ML-DFT (r2SCAN) gives NbCrN on top of diamond(100) a γ_int of 3.22 J m-2.
ML-DFT (r2SCAN) predicts that Ta3Au on top of Ge(100) has a γ_int of 0.81 J m-2.
ML-DFT (r2SCAN) gives OsO2 on top of InAlP2(001) a γ_int of -3.28 J m-2.
ML-DFT (r2SCAN) gives VAu2 on top of 3C-SiC(110) a γ_int of 1.91 J m-2.
ML-DFT (r2SCAN) predicts that CoGa3 on In2AsP(001) has a γ_int of 0.75 J m-2.
ML-DFT (r2SCAN) gives ZrSi on top of diamond(111) a γ_int of 3.11 J m-2.
ML-DFT (r2SCAN) gives RuAl on ZnS(001) a γ_int of 1.00 J m-2.
ML-DFT (r2SCAN) predicts that TiAl2 on GaP(110) has a γ_int of 0.81 J m-2.
ML-DFT (r2SCAN) predicts that NiGe on top of diamond(111) has a γ_int of 3.55 J m-2.
ML-DFT (r2SCAN) gives Rh2Sn on top of β-Ga2O3(001) a γ_int of 1.52 J m-2.
ML-DFT (r2SCAN) gives MgGa2 on ZnSe(110) a γ_int of 0.01 J m-2.
ML-DFT (r2SCAN) predicts that PtTe on top of Si(100) has a γ_int of 0.19 J m-2.
ML-DFT (r2SCAN) predicts that TaNi3 on Si(110), with segregated Ir has a γ_int of -0.02 J m-2.
ML-DFT (r2SCAN) gives YAu on AlGaAs2(110) a γ_int of -0.29 J m-2.
ML-DFT (r2SCAN) predicts that LaIr5 on top of 4H-SiC(0001) has a γ_int of 0.11 J m-2.
ML-DFT (r2SCAN) gives La3Se4 on top of AlGaN2(10-10) a γ_int of 1.19 J m-2.
ML-DFT (r2SCAN) gives VN on top of GaP(100) a γ_int of 1.01 J m-2.
ML-DFT (r2SCAN) predicts that Ca2N on top of AlGaAs2(001) has a γ_int of -0.61 J m-2.
ML-DFT (r2SCAN) predicts that YH2 on top of AlGaN2(10-10) has a γ_int of 0.52 J m-2.
ML-DFT (r2SCAN) gives ZrW2 on top of Ge(100) a γ_int of 0.19 J m-2.
ML-DFT (r2SCAN) gives RuB2 on top of BP(001) a γ_int of 1.76 J m-2.
ML-DFT (r2SCAN) gives Pd2Ge on top of H-terminated diamond(111) a γ_int of 0.17 J m-2.
ML-DFT (r2SCAN) predicts that Pd3Sn on top of BP(001) has a γ_int of 0.93 J m-2.
ML-DFT (r2SCAN) gives TaPd3 on top of GaSb(100) a γ_int of 0.27 J m-2.